# Properties predicted by machine learning for real and hypothetical materials (not first-principles results)

Bi4 Ge3 O12 in Immm | ML-r²SCAN | electron band mass 0.96 mₑ
Ca2MgSb2 in P21/c | ML-r²SCAN+rVV10 | electron band mass 0.68 mₑ